Estimates, from a fitted model

Columns: ML-estimated bandgap [electron volts]; ML-estimated Debye temperature [kelvin]
Cs₃Bi₀.₅₈Sb₁.₄₂Br₉: 2.41 127
Sr₃ZnW₃N₈: 1.91 355
Al₂CrFeSn₂O₉: 2.45 562
LaVHg₂O₆: 2.85 248
Ba₁.₇₆₂Yb₀.₀₅H₂.₆₁₈Br: 2.65 219
TmBiS₂O₉: 4.16 342
Sr₀.₀₂Ba₀.₉₈PrCuS₃: 2.20 267
TiAs₀.₁₂O₁.₈₈: 1.48 622
Ag6AsSe5Cl: 1.11 149
ZnS₀.₁₅Se₀.₈₅: 2.69 279
Ga₃BN₄: 3.99 707
Rb₂TaAgO₄: 3.27 197
ScAgS₂: 2.07 264
Co₂.₃₉₇Zn₀.₅₂₉₂Pb₀.₀₅₈₈O₄: 1.54 502
BaClO: 3.85 203
GeTe₀.₉₄O₀.₀₆: 0.64 211
Mg₃SeS₂: 4.74 457
TlSbSeO: 1.27 151
HoHS: 2.57 380
Tl₁.₂K₀.₈CrO₄: 2.21 236
BaY₂Se₄: 2.29 239
ScLuO₃: 5.90 492
F9LaSeTi2: 2.65 297
TiO₁.₈S₀.₂: 2.07 599